Surrogate-model predictions

ML-HSE06 run on diamond-cubic Ge in Fd-3m, nearest-neighbor pair of a sodium interstitial and a W_Ge substitution (remark: shallow levels aren't counted) finished: +2/+1 level below the conduction band minimum = 0.59 eV
ML-estimated HSE06 run on 3C-SiC in F-43m, manganese interstitial beside chlorine replacing a carbon atom (remark: shallow levels aren't counted) finished: ε(+4/+3) measured down from the conduction band edge = 2.05 eV
surrogate HSE06 run on bixbyite Sc2O3, Sb on Sc's site next to interstitial C (remark: shallow levels aren't counted) finished: energy of the +1/0 transition below the conduction band bottom = 2.58 eV
surrogate HSE06 run on β-Ga2O3, La on Ga's site next to Zn on Ga's site (remark: shallow levels aren't counted) finished: energy of the +1/0 transition below the conduction band bottom = 3.49 eV
ML-predicted HSE06 run on BN in F-43m, carbon in place of one boron atom next to a Ta_B substitution (remark: shallow levels aren't counted) finished: charge transition level (0/-1) below the conduction band minimum = 1.08 eV
surrogate HSE06 run on zinc-blende InP, As atom occupying an In site paired with C in place of one P atom (remark: shallow levels aren't counted) finished: E_C − ε(0/-1) = 0.14 eV
estimated HSE06 run on rutile GeO2, complex of a B_Ge substitution and a N interstitial (remark: shallow levels aren't counted) finished: energy of the +2/+1 transition below the conduction band bottom = 2.8 eV
estimated HSE06 run on 2H-MoS2 in P63/mmc, interstitial H next to interstitial Li (remark: shallow levels aren't counted) finished: transition level below conduction band (+2/0) = 1 eV
ML-HSE06 run on wurtzite BeO in P63mc, nearest-neighbour configuration of Be at an interstitial site and one Cl atom in an interstitial position (remark: shallow levels aren't counted) finished: -3/-5 thermodynamic level below the CBM = 0.18 eV
ML-estimated HSE06 run on zinc-blende SiGe in F-43m, Na on Si's site next to interstitial K, an ordered alloy (remark: shallow levels aren't counted) finished: -1/-2 level below the conduction band minimum = 0.49 eV
ML-predicted HSE06 run on wurtzite GaN, Ba_Ga-W_Ga pair (remark: shallow levels aren't counted) finished: +1/0 transition level relative to the CBM (downward) = 0.83 eV
ML-predicted HSE06 run on α-Al2O3, F_O substitution next to interstitial copper (remark: shallow levels aren't counted) finished: E_C − ε(+4/+3) = 7.75 eV